Properties predicted by machine learning for real and hypothetical materials.

Q: What does ML-r²SCAN with HSE06 band edges give for scandium at the lutetium position in pyrochlore lutetium stannate (remark: further charges may be stable)?
A: The (0/-) level relative to the valence band maximum is 4.51 eV.

Q: What does ML-r²SCAN+rVV10 with HSE06 band edges give for Fm-3m ZrN(100) on Fm-3m K2Te(111) (remark: this method failed a lab check)?
A: The Schottky barrier to the conduction band is 0.02 eV.

Q: What does ML-r²SCAN+rVV10 with HSE06 band edges give for Sm$_2$O$_2$Te(102) deposited on perovskite CaSnO$_3$(001) (remark: 4f levels left out)?
A: The VBO (Sm$_2$O$_2$Te relative to CaSnO$_3$) is 3.06 eV.

Q: What does ML-r2SCAN give for Ti$_2$Si$_3$ (No. 59)?
A: The K$_0$ is 142 GPa.

Task: estimate the ML-r2SCAN result for SrPt$_2$Zn$_{10}$ (No. 69).
Answer: estimated energy band gap 0.00 eV

Q: What does ML-r2SCAN give for Zn$_8$(TeO)(O$_2$)$_7$ (No. 146)?
A: The shear modulus G is 55 GPa.

Q: What does an ML model of a dielectric-dependent hybrid + spin-orbit coupling give for the BiScO$_3$–KNbO$_3$ heterointerface, coherently strained to (001)-oriented Sr$_{0.5}$Pb$_{0.5}$TiO$_3$ (remark: this method failed a lab check)?
A: The VBO (BiScO$_3$ relative to KNbO$_3$) is 0.85 eV.

Task: estimate the ML-PBEsol + spin-orbit coupling result for SiBi4Pb (C2/m).
Answer: ρ(300 K) 51 μΩ cm

Q: What does ML-r²SCAN with HSE06's shift give for amorphous Ge$_6$As$_7$Se$_{87}$ (at.%) (remark: a learned potential made the glass; this method failed a lab check)?
A: The estimated Tauc gap is 1.55 eV.

Q: What does ML-r2SCAN give for a BaSi contact on GaN(10$\bar{1}$0)?
A: The interface energy per unit area is 0.85 J/m2.

Task: estimate the ML-r²SCAN+rVV10 result for the (10-1) surface of Sr2HgCrO6 (P-1) (from the bulk band edges).
Answer: ionization potential (IP) 5.93 eV

Q: What does ML-r2SCAN give for an amorphous SiO$_2$/HfO$_2$ gate stack with 3.6×10¹⁴ cations/cm² in its 50% Pa–50% Ti oxide dipole layer (remark: a learned potential made the glass; this method failed a lab check; the HfO2 is largely crystalline)?
A: The threshold-voltage change (ΔV$_{TH}$) is -0.150 V.

Q: What does ML-r²SCAN with HSE06's shift give for amorphous Si$_{0.8}$B$_{0.2}$O$_{0.65}$N$_{0.83}$ (remark: a learned potential made the glass; this method failed a lab check)?
A: The estimated Tauc gap is 4.93 eV.

Q: What does ML-PBEsol give for La$_7$MoP$_8$ (No. 65)?
A: The shear modulus G is 42.0 GPa.

Task: estimate the ML-r2SCAN result for SrMnW$_3$N$_5$ (No. 123).
Answer: estimated energy band gap 0.00 eV

Task: estimate the ML-r²SCAN+D3 result for amorphous Si$_{19}$Sb$_{23}$S$_{58}$ (at.%) (remark: a learned potential made the glass).
Answer: formation energy per atom -0.43 eV atom⁻¹